Surrogate-model predictions

The first-neighbour pair formed by Sr on the Ga sublattice and S substituting for P in zinc-blende GaP [F-43m] was studied in surrogate HSE06, where its pair binding energy for a Fermi level at the conduction band's bottom equals 0.79 eV.
Within surrogate HSE06, Al on Si's site next to interstitial Fe in α-quartz SiO2 [P3221] is found to have a neutral binding energy of 4.44 eV.
Within ML-estimated HSE06, C_i in charge state 0 in wurtzite AlN is found to have a long-range migration barrier of 1.78 eV.
Mn_i, q = +4 in HfZrO4 (ordered ferroelectric) was studied in surrogate r2SCAN, where its kinetic barrier to long-range diffusion equals 2.51 eV.
Within ML-HSE06, a nearest-neighbor pair of Sr on the Al site and Ge in place of one Al atom in sapphire (Al2O3) is found to have a charge-neutral pair binding energy of 5.52 eV.
The Ga-on-In substitution and Y substituting for In side by side in CuAu-I ordered InGaAs2 [P-4m2] (an ordered alloy) was studied in ML-predicted HSE06, where its binding energy, neutral complex from neutral partners equals -0.01 eV.
The 1NN complex of Lu on the Mg sublattice with interstitial F in rock-salt MgO was studied in ML-HSE06 (remark: shallow levels aren't counted), where its E(+2/+1) − E_VBM equals 0.1 eV.
Within estimated HSE06, interstitial Li next to interstitial Li in silicon is found to have a stabilization energy of the pair in Li_i(+1) + Li_i(+1) + 2 e⁻ → Li_i–Li_i(0) of -0.03 eV.
Interstitial Fe beside Ag at a B site in zinc-blende BAs was studied in surrogate HSE06 (remark: shallow levels aren't counted), where its 0/-1 level, VBM-referenced equals 1.31 eV.
Re on Si's site next to W on Hf's site in hafnon, HfSiO4 was studied in ML-predicted HSE06 (remark: shallow levels aren't counted), where its ε(+1/0) above the valence band maximum equals 4.16 eV.
Interstitial cobalt beside a Zr_In substitution in bixbyite In2O3 was studied in surrogate HSE06 (remark: shallow levels aren't counted), where its ε(+3/+2) referenced to the valence band edge equals 1.56 eV.
A vacant oxygen site beside a C_Cu substitution in cuprite Cu2O was studied in estimated HSE06 (remark: shallow levels aren't counted), where its ε(+1/0) measured down from the conduction band edge equals 0.91 eV.
A nearest-neighbor pair of a missing Si atom and a Si atom occupying a C site in 4H-SiC [P63mc] was studied in surrogate HSE06, where its energy lowering upon pairing, Si_C(+1) + v_Si(0) + 2 h⁺ → Si_C–v_Si(+3) equals 3.55 eV.
A complex of Cd on the Zn site and K on the Zn site in zinc-blende ZnTe was studied in ML-estimated HSE06, where its binding energy (Fermi level at mid-gap) equals -0.03 eV.
Within estimated HSE06, a nearest-neighbor pair of a Ti_Si substitution and La on the Si site in zircon-type ZrSiO4 is found to have an energy lowering upon pairing, La_Si(-1) + Ti_Si(-1) → La_Si–Ti_Si(-2) of -0.13 eV.
Within ML-predicted HSE06, the Be_La-O_i complex in hexagonal La2O3 [P-3m1] is found to have a binding energy associated with Be_La(-1) + O_i(-2) → Be_La–O_i(-3) of 0.37 eV.
Within ML-predicted HSE06, the La-on-Ga substitution paired with C substituting for N at nearest-neighbour distance in wurtzite GaN is found to have a binding energy (positive if they attract) (C_N(+3) + La_Ga(+1) + h⁺ → C_N–La_Ga(+5)) of 1.63 eV.
Within ML-estimated HSE06, the Al_Ge-Mg_Ge pair in germanium is found to have a Fermi-level-dependent binding energy at the conduction band's bottom of -1.02 eV.
Ga_Pt with a neighbouring V_Pt in Pt [Fm-3m] (fcc) was studied in estimated r2SCAN, where its migration barrier equals 1.25 eV.
Within ML-HSE06, the nearest-neighbour configuration of substitutional Ti on the W site and a single Sc atom replacing W in 2H-WSe2 [P63/mmc] is found to have an association energy for Sc_W(0) + Ti_W(0) → Sc_W–Ti_W(0) of 0.63 eV.
Within ML-predicted HSE06, Fe on Si's site next to interstitial O in β-Si3N4 is found to have a binding energy (positive if they attract) (Fe_Si(+1) + O_i(0) → Fe_Si–O_i(+1)) of 0.56 eV.
The Cu interstitial and O at a site normally held by P side by side in zinc-blende InP was studied in surrogate HSE06, where its binding energy (positive if they attract) (O_P(0) + Cu_i(+1) + e⁻ → O_P–Cu_i(0)) equals 0.67 eV.
A complex of the Sr monovacancy and Hf on the Ti sublattice at nearest-neighbour separation in antiferrodistortive SrTiO3 was studied in ML-predicted HSE06, where its binding energy associated with Hf_Ti(0) + v_Sr(0) + h⁺ → Hf_Ti–v_Sr(+1) equals 0.21 eV.
Within ML-HSE06, a single O vacancy directly beside one Ca atom in place of a host Be atom in wurtzite BeO is found to have a pair binding energy at total charge +1 of 2.39 eV.